film of Sb(0001) on lithiophosphate-type Li3PO4(110) | ML-r2SCAN+rVV10 (remark: this method failed a lab check) | work of separation (WoS): 0.21 J/m2
film of CuPd(110) on scheelite-type PbWO4(001) | ML-r2SCAN+rVV10 (remark: this method failed a lab check) | work of separation (WoS): 0.84 J/m2
film of Ru(0001) on Ti-terminated orthorhombic perovskite-type CaTiO3(010) | ML-r2SCAN+rVV10 (remark: this method failed a lab check) | work of separation (WoS): 1.87 J/m2
film of Os(0001) on ruthenium diboride-type OsB2(210) | ML-r2SCAN+rVV10 (remark: this method failed a lab check) | work of separation (WoS): 4.10 J/m2
film of Cu(001) on Sr-terminated orthorhombic perovskite-type SrZrO3(010) | ML-r2SCAN+rVV10 (remark: this method failed a lab check) | work of separation (WoS): 0.99 J/m2
Pt3Sn(111) on ZrC(110) (rock salt structure) | ML-r2SCAN+rVV10 (remark: this method failed a lab check) | work of separation (WoS): 3.86 J/m2
film of CuAu(101) on orthorhombic perovskite-type CaSnO3(001) | ML-r2SCAN+rVV10 (remark: this method failed a lab check) | work of separation (WoS): 1.24 J/m2
film of Al(001) on MnP-type NiSi(111) | ML-r2SCAN+rVV10 (remark: this method failed a lab check) | work of separation (WoS): 2.59 J/m2
Au(001) on Ga-ended Ti2GaC(0001) (211 MAX structure) | ML-r2SCAN+rVV10 (remark: this method failed a lab check) | work of separation (WoS): 2.76 J/m2
film of Pt(001) on scheelite-type LiYF4(112) | ML-r2SCAN+rVV10 (remark: this method failed a lab check) | work of separation (WoS): 0.52 J/m2
film of Ba(110) on calcium hexaboride-type YB6(111) | ML-r2SCAN+rVV10 (remark: this method failed a lab check) | work of separation (WoS): 1.38 J/m2
film of In(101) on SrO-terminated cubic perovskite-type SrTiO3(001) | ML-r2SCAN+rVV10 (remark: this method failed a lab check) | work of separation (WoS): 0.64 J/m2